# Estimates from a network trained on simulations for possibly hypothetical materials

With ML-r2SCAN+rVV10 shifted to the HSE06 gap, we obtain for Ag2CdGeS2Se2 [Fmm2] an estimated onset–gap separation (E_onset − E_gap) of 0.078 eV.
With ML-r2SCAN shifted to the HSE06 gap, we obtain for NaCaAlF6·H2O [P2_1/c, No. 14] an estimated onset–gap separation (E_onset − E_gap) of 0.220 eV.
Calculations on Cl6Mg2Ni [C2/m, No. 12] with ML-r2SCAN+U+rVV10 shifted to the HSE06 gap yield an estimated onset–gap separation (E_onset − E_gap) of 0.195 eV.
Calculations on CeLi3O8P2 [Pmn2_1, No. 31] with ML-r2SCAN+U shifted to the HSE06 gap yield an estimated onset–gap separation (E_onset − E_gap) of 1.215 eV.
Calculations on AlCrSe7Y3 [P1, No. 1] with ML-r2SCAN+rVV10 shifted to the HSE06 gap yield an estimated onset–gap separation (E_onset − E_gap) of 0.094 eV.
With ML-r2SCAN+rVV10 shifted to the HSE06 gap, we obtain for C6Ag6Cl2CuN4 [R-3] an estimated onset–gap separation (E_onset − E_gap) of 0.224 eV.
Calculations on Mn7Fe3P3O18 [P212121] with ML-r2SCAN shifted to the HSE06 gap yield an estimated onset–gap separation (E_onset − E_gap) of 0.317 eV.
Calculations on Ag2BaCaP2 [P-3m1, No. 164] with ML-r2SCAN shifted to the HSE06 gap yield an estimated onset–gap separation (E_onset − E_gap) of 0.482 eV.